Formula & Symmetry & Theory & me* [mₑ] \\
\hline
monoclinic F6 H1 Ir1 Rb1 & #6 & ML-r2SCAN+rVV10 & 24.2 \\
cubic Cl6 Ge1 Hg1 Li2 & #225 & ML-r2SCAN+rVV10 & 0.46 \\
monoclinic Br1 O6 Sc1 Sr1 & #9 & ML-r2SCAN & 1.05 \\
monoclinic Al4 Ga2 Hg2 Te12 Zn3 & #7 & ML-r2SCAN+rVV10 & 0.31 \\
monoclinic S6 Si1 Sn2 & #15 & ML-r2SCAN+rVV10 & 0.71 \\
orthorhombic Cd1 N2 Si1 & #33 & ML-r2SCAN, over all directions & 0.31 \\
triclinic Cr3 Mn3 O16 Ti2 & #1 & ML-r2SCAN+U & 8.4 \\
triclinic Cd1 Ce2 Fe1 Mg1 Se1 Te5 & #1 & ML-r2SCAN & 12.3 \\